Machine-learning estimates, not calculations

{"formula": "CuAl₂(211) [I4/mcm]/Sc₃InN(110) [Pm-3m] stack", "xc": "ML-r2SCAN+rVV10", "interface separation energy [J/m²]": 2.25}
{"formula": "KSnAs(10-10) [P6₃mc]/Ba₂ZnN₂(001) [I4/mmm] stack", "xc": "ML-r2SCAN+rVV10", "interface separation energy [J/m²]": 1}